Estimated by a model fitted to DFT

Formula; Method; Remark; Work of interfacial separation [J m⁻²]
I4/mcm Hf2Ge(112) on P42/mnm TiO2(101); ML-estimated r²SCAN+rVV10; this method failed a lab check: work of separation; 2.69
rock-salt ThSe(100)/orthorhombic AlO2H(100) stack; ML-estimated r²SCAN+rVV10; this method failed a lab check: work of separation; 0.83
cubic HoTl(111)/rhombohedral CuRhO2(10-14) stack; ML-estimated r²SCAN+rVV10; this method failed a lab check: work of separation; 4.09
Cmcm CaAg(001) on Cmcm Pd3Te2(010); ML-estimated r²SCAN+rVV10; -; 2.11
I-42m V3S(100) on Fm-3m LaSb(100); ML-estimated r²SCAN+rVV10; -; 2.17
Fd-3m CoCr2O4(110) on Pbam Bi2Al4O9(100); ML-estimated r²SCAN+rVV10; -; 1.54
orthorhombic YGe3(010)/cubic V3Sn(100) stack; ML-estimated r²SCAN+rVV10; -; 3.2
cubic LaRh2(110)/tetragonal CuInS2(110) stack; ML-estimated r²SCAN+rVV10; this method failed a lab check: work of separation; 2.16